crystal & symmetry & system & method & remark & result \\
\hline
SrSnO₃/Na₀.₅K₀.₅NbO₃ heterojunction, strained to Ba₀.₅Ca₀.₅ZrO₃ (001) & - & - & an ML model of a dielectric-dependent hybrid + spin-orbit coupling & this method failed a lab check & valence band offset E_v(first layer) − E_v(second layer) -0.78 eV \\
Ge₅Sb₆ & R3̄m & - & ML-DFT (r2SCAN) & - & ΔH_f 0.13 eV atom⁻¹ \\
ZrGeTe₃ & P3̄1m & - & ML-r2SCAN+rVV10 & - & incompressibility 24.5 GPa \\
Mn₂Y₃As₂S₄ & Pmn2₁ & - & ML-DFT (r2SCAN) & - & rigidity modulus 39.5 GPa \\
orthorhombic Bi₂GeO₅(100)/hexagonal InN(112̄0) interface & - & - & ML-r2SCAN+rVV10 with HSE06 band edges & - & valence band offset E_v(film) − E_v(substrate) -1.11 eV \\
CsAg2TaTe4 & Ama2 & - & ML-r2SCAN+rVV10 & - & incompressibility 16.6 GPa \\
Ba₂H₃Cl (101̄0) & P3̄m1 & from the bulk band edges & ML-hybrid DFT (HSE06) & - & ionisation energy 4.40 eV \\
Pbcn Mo2C(111) on I4/mcm CsN3(100) & - & - & ML-r2SCAN+rVV10 & this method failed a lab check & work of separation (WoS) 1.13 J/m² \\
PdSr (010) & Cmcm & - & ML-DFT (r2SCAN) & - & oxygen adsorption energy calculated with the r²SCAN functional -0.53 eV \\
AlInCaF₆ & P3m1 & - & ML-DFT (r2SCAN) & - & effective mass of holes 2.78 m0 \\
VLiO₃ & P1̄ & - & ML-DFT (r2SCAN) & without LO-TO splitting & top zone-centre optical mode 977 cm-1 \\
PdCd₂O₄ & Imma & at T = 300 K & ML-DFT (r2SCAN) & - & lattice thermal conductivity without isotope scattering 10.1 W/(m·K) \\
Te₄₆Se₃₉As₁₁Sb₄ glass & - & - & an ML model of a learned potential & - & ρ 5.15 g/cc \\
Gd₂PuGe₆Ir₆ (112̄1) & P6̄2m & - & ML-DFT (r2SCAN) & - & surface formation energy 1.50 J/m² \\
orthorhombic SnCaO₃ & - & lithium dopant on a calcium site & an ML model of the study of a defect (r2SCAN, against HSE06's band edges, with one trapped carrier's self-interaction removed) & further charges may be stable & formation energy of the defect with the Fermi level at mid-gap, under growth conditions that favour it 1.14 eV \\
CaP2Co6 & P6/mmm & - & ML-DFT (r2SCAN) & - & ΔH_f -0.29 eV atom⁻¹ \\
Si3BO6 & P21/c & - & ML-hybrid DFT (HSE06) & - & high-frequency dielectric constant 2.51 \\
CdGeAs2 & I-42d & - & ML-DFT (r2SCAN) & without LO-TO splitting & top zone-centre optical mode 265 cm-1 \\
NaNbO3/YScO3 on K0.5Ag0.5TaO3(001) & - & - & an ML model of a dielectric-dependent hybrid + spin-orbit coupling & this method failed a lab check & conduction band offset E_c(second layer) − E_c(first layer) 3.40 eV \\
Cr₂PdRu (111) & P4/mmm & - & ML-DFT (r2SCAN) & - & work function Φ 4.64 eV \\
ZnNa₂I₄ (101̄) & P2₁/m & - & ML-DFT (r2SCAN) & - & surface formation energy 0.09 J/m² \\
Ni₄Cu₆Co₉Al₂₈Hf & C2/m & - & ML-DFT (r2SCAN) & - & predicted bandgap 0.00 eV \\
Pt₃Ge₂ & Cmcm & - & ML-r2SCAN, quasi-harmonic to first order & - & mean linear thermal expansion coefficient at 300 K from r2SCAN 11.8 ×10⁻⁶ K⁻¹ \\
Ta₆ON₂ (21̄1̄2) & P3̄1m & - & ML-DFT (PBEsol) & - & surface formation energy 2.84 J/m² \\